1. InAs0.375P0.625/Si0.4375Ge0.5625 on InAs0.4375P0.5625(110): ML-HSE06 + spin-orbit coupling (remark: this method failed a lab check) electron barrier from the first layer into the second -0.19 eV
2. In0.25Ga0.75As0.3125Sb0.6875–InAlP (In content 25%) heterointerface grown on GaP(001): ML-HSE06 + spin-orbit coupling (remark: this method failed a lab check) electron barrier from the first layer into the second 0.05 eV
3. Cd0.25Mg0.75S0.9375Se0.0625–InP heterointerface grown on GaAs(110): ML-HSE06 + spin-orbit coupling (remark: this method failed a lab check) electron barrier from the first layer into the second -0.39 eV
4. Hg0.25Zn0.75S0.125Te0.875/In0.8125Al0.1875As0.5Sb0.5 on GaSb(001): ML-HSE06 + spin-orbit coupling (remark: this method failed a lab check) electron barrier from the first layer into the second -0.42 eV
5. ZnTe–InAlAs (In content 81.25%) heterointerface grown on InP(001): ML-HSE06 + spin-orbit coupling (remark: this method failed a lab check) electron barrier from the first layer into the second -1.33 eV
6. In0.5625Ga0.4375As0.125P0.875–GaAs heterointerface grown on AlAs(001): ML-HSE06 + spin-orbit coupling (remark: this method failed a lab check) electron barrier from the first layer into the second -0.05 eV
7. Al0.5625Ga0.4375As0.9375P0.0625–In0.4375Ga0.5625As0.6875P0.3125 heterointerface grown on GaP0.625Sb0.375(001): ML-HSE06 + spin-orbit coupling (remark: this method failed a lab check) electron barrier from the first layer into the second -0.51 eV
8. Zn0.75Mg0.25Se/In0.125Al0.3125Ga0.5625As0.625P0.375 on GaAs(001): ML-HSE06 + spin-orbit coupling (remark: this method failed a lab check) electron barrier from the first layer into the second 0.24 eV